Calculated results with some random noise added

Crystal & Symmetry & System & Theory & Association energy for neutral defects (> 0 is attractive) [eV] \\
\hline
monoclinic hafnia & P2_1/c & vacancy-aluminum pair (V_O–Al_Hf) & approximate hybrid DFT (HSE06) & 3.96 \\